Calculated results with some random noise added

formula	space group	system	functional	result
monoclinic Ga2O3	-	complex of the Al_Ga substitutional defect and C substituting for O at nearest-neighbour separation	approximate HSE06	energy gain upon Al_Ga(0) + C_O(-1) → Al_Ga–C_O(-1) -0.3 eV
monoclinic HfO2	-	first-neighbour pair formed by Y on the Hf sublattice and C at a site normally held by O	approximate HSE06	pair binding energy at total charge 0 0.62 eV
monoclinic ZrO2	-	Ta substituting for Zr adjacent to a single Ge atom replacing Zr	approximate HSE06	+2/+1 level relative to the VBM 0.68 eV
HfZrO4	Pc	nitrogen in place of one oxygen atom paired with tantalum replacing a hafnium atom, an ordered alloy	approximate HSE06	E_B (neutral) 2.99 eV